Formula	Space group	Theory	Product of bulk resistivity and mean free path (ρ0λ) along the optimal axis [×10⁻¹⁶ Ω m²]
Ag4 Ba2 Sb5 Y2	No. 12	ML-r2SCAN+rVV10	34
C1 Mg1 Tc1 Y2	No. 123	ML-r2SCAN	15